Surrogate-model predictions

With ML-predicted r2SCAN+rVV10, we obtain for an YNiSb(110)/RuSb$_{2}$(110) junction an interface separation energy of 1.86 J/m^2. With ML-predicted r2SCAN+rVV10, we obtain for a LuS(100)/Ir(111) junction an interface separation energy of 3.33 J/m^2. With ML-predicted r2SCAN+rVV10, we obtain for a Sr$_{3}$P$_{2}$O$_{8}$(01$\bar{1}$2)/ScAlO$_{3}$(001) junction an interface separation energy of 1.7 J/m^2. Calculations on P63/mmc NbSe2(0001) on I4/mcm Ta2B(101) with ML-predicted r2SCAN+rVV10 yield an interface separation energy of 2.56 J/m^2. With ML-predicted r2SCAN+rVV10, we obtain for a Ta$_{4}$N$_{5}$(100)/TiSi$_{2}$(001) [Cmcm] junction an interface separation energy of 2.28 J/m^2. With ML-predicted r2SCAN+rVV10, we obtain for P63/mmc V2AlC(10-10) on P21/c As2S3(010) (remark: this method failed a lab check: work of separation) an interface separation energy of 0.93 J/m^2. With ML-predicted r2SCAN+rVV10, we obtain for Au(111) bonded to SiO$_{2}$(101) (α-cristobalite structure) (remark: this method failed a lab check: a work of adhesion's change between two substrates) a work of interfacial separation per unit area of 0.34 J/m^2. Calculations on Cu(001) bonded to Si$_{3}$N$_{4}$(10$\bar{1}$0) (α-silicon nitride structure) with ML-predicted r2SCAN+rVV10 (remark: this method failed its lab check) yield a work of interfacial separation per unit area of 2.25 J/m^2. Calculations on Fm-3m Au(100) on Pm-3m LaZn(110) with ML-predicted r2SCAN+rVV10 yield an interface separation energy of 2.88 J/m^2. Calculations on Sr(111) on CoSi(110) (FeSi structure) with ML-predicted r2SCAN+rVV10 (remark: this method has passed no lab check, and failed one on pairs that react) yield a work of interfacial separation per unit area of 2.07 J/m^2. Calculations on a Pt$_{2}$Ge$_{3}$(100)/PtSb(10$\bar{1}$1) junction with ML-predicted r2SCAN+rVV10 yield an interface separation energy of 2.43 J/m^2. With ML-predicted r2SCAN+rVV10, we obtain for a Mo(110)/ScPt$_{3}$(111) junction an interface separation energy of 4.57 J/m^2. Calculations on a MnBi(10$\bar{1}$0)/Cu$_{2}$ZnSiTe$_{4}$(103) junction with ML-predicted r2SCAN+rVV10 (remark: this method failed a lab check: work of separation) yield an interface separation energy of 0.81 J/m^2. Calculations on a TaRu(111)/BeTe(110) junction with ML-predicted r2SCAN+rVV10 (remark: this method failed a lab check: work of separation) yield an interface separation energy of 2.14 J/m^2. With ML-predicted r2SCAN+rVV10, we obtain for Fm-3m CoSi2(111) on P-3m1 CaZn2As2(10-11) (remark: this method failed a lab check: work of separation) an interface separation energy of 0.99 J/m^2. Calculations on a Ca(110)/tetragonal PbTiO$_{3}$(100) junction with ML-predicted r2SCAN+rVV10 (remark: this method failed a lab check: work of separation) yield an interface separation energy of 2.21 J/m^2.